Estimated by a model fitted to DFT

Pnma Sr2Si(001) on Fm-3m SrS(100) by ML-predicted r2SCAN+rVV10 => ideal work of separation (W_sep) 0.61 J m⁻²
ScAlO3(100)/CsF(110) by ML-predicted r2SCAN+rVV10 => ideal work of separation (W_sep) 0.84 J m⁻²
P63/m Si3N4(0001) on P-3m1 SnS2(0001) by ML-predicted r2SCAN+rVV10 => ideal work of separation (W_sep) 0.43 J m⁻²
BaNbO3(111)/Pt2Si3(0001) by ML-predicted r2SCAN+rVV10 => ideal work of separation (W_sep) 2.59 J m⁻²
ThRh3(100)/NiO(100) by ML-predicted r2SCAN+rVV10 (remark: this method failed a lab check: work of separation) => ideal work of separation (W_sep) 2.23 J m⁻²
Pm-3m Ca3BiN(110) on Fddd Sc2Te3(001) by ML-predicted r2SCAN+rVV10 => ideal work of separation (W_sep) 0.84 J m⁻²
NdTe(100)/TaB(001) by ML-predicted r2SCAN+rVV10 => ideal work of separation (W_sep) 2.19 J m⁻²
Ba2Nb5O9(001)/PdAs2(100) by ML-predicted r2SCAN+rVV10 => ideal work of separation (W_sep) 1.41 J m⁻²
Na(110)/Ti3InN(100) by ML-predicted r2SCAN+rVV10 => ideal work of separation (W_sep) 0.98 J m⁻²
TaIr3(100)/ThSe(100) by ML-predicted r2SCAN+rVV10 => ideal work of separation (W_sep) 3.26 J m⁻²
MoSi2(110)/RuO2(101) by ML-predicted r2SCAN+rVV10 => ideal work of separation (W_sep) 2.88 J m⁻²
PtSe2(0001)/Ca4As2O(001) by ML-predicted r2SCAN+rVV10 (remark: this method failed a lab check: work of separation) => ideal work of separation (W_sep) 0.65 J m⁻²
Ti8C5(01-12)/TaP(001) by ML-predicted r2SCAN+rVV10 => ideal work of separation (W_sep) 3.75 J m⁻²
Cu2ZnGeSe4(001)/ilmenite-type CaSnO3(10-14) by ML-predicted r2SCAN+rVV10 => ideal work of separation (W_sep) 0.64 J m⁻²
I4/m Ti5Se4(100) on Pm-3m ZrRh3(100) by ML-predicted r2SCAN+rVV10 => ideal work of separation (W_sep) 2.64 J m⁻²
TiO2(112) (I4_1/amd)/GdTaO4(001) by ML-predicted r2SCAN+rVV10 => ideal work of separation (W_sep) 2.03 J m⁻²
Im-3m Ta(111) on P63/mmc Ti(10-11) by ML-predicted r2SCAN+rVV10 => ideal work of separation (W_sep) 4.71 J m⁻²
HoS(100)/LaN(100) by ML-predicted r2SCAN+rVV10 (remark: this method failed a lab check: work of separation) => ideal work of separation (W_sep) 1.85 J m⁻²
TaAs2(20-1)/YSe(100) by ML-predicted r2SCAN+rVV10 => ideal work of separation (W_sep) 2.1 J m⁻²
P63/mcm Nb5N6(10-10) on Pm-3m Fe4N(100) by ML-predicted r2SCAN+rVV10 => ideal work of separation (W_sep) 4.09 J m⁻²
Fm-3m InTe(110) on Cc Ga2S3(010) by ML-predicted r2SCAN+rVV10 (remark: this method failed a lab check: work of separation) => ideal work of separation (W_sep) 0.48 J m⁻²
Im-3m Ta(100) on Pnma YF3(010) by ML-predicted r2SCAN+rVV10 (remark: this method failed a lab check: work of separation) => ideal work of separation (W_sep) 0.87 J m⁻²
BaPdS2(010)/ScPO4(100) by ML-predicted r2SCAN+rVV10 => ideal work of separation (W_sep) 0.85 J m⁻²
Pm-3m ThTe(110) on P-3m1 SiTe2(01-11) by ML-predicted r2SCAN+rVV10 => ideal work of separation (W_sep) 1.7 J m⁻²
P6/mmm LaCu2(10-11) on P-3m1 SrZn2As2(0001) by ML-predicted r2SCAN+rVV10 (remark: this method failed a lab check: work of separation) => ideal work of separation (W_sep) 1.72 J m⁻²
Ni3N(10-11)/MoP(10-11) by ML-predicted r2SCAN+rVV10 => ideal work of separation (W_sep) 4.94 J m⁻²
Fd-3m LaNi2(100) on P4/mmm FeNi(001) by ML-predicted r2SCAN+rVV10 => ideal work of separation (W_sep) 3.61 J m⁻²
Fddd TiSi2(001) on I4/mcm Pt3Ge(211) by ML-predicted r2SCAN+rVV10 => ideal work of separation (W_sep) 3.86 J m⁻²
Cmcm ZrSi2(010) on Pm-3m Ti3InN(100) by ML-predicted r2SCAN+rVV10 => ideal work of separation (W_sep) 3.92 J m⁻²
RuAl(110)/Ca-ended CaSnO3(010) interface by ML-predicted r2SCAN+rVV10 (remark: this method failed a lab check: a work of adhesion's change between two substrates) => separation work 1.15 J m⁻²
Cu3Al(021)/Cu(111) by ML-predicted r2SCAN+rVV10 => ideal work of separation (W_sep) 3.38 J m⁻²
P63/mmc Mg(10-10) on Fm-3m TiC(100) by ML-predicted r2SCAN+rVV10 => ideal work of separation (W_sep) 1.73 J m⁻²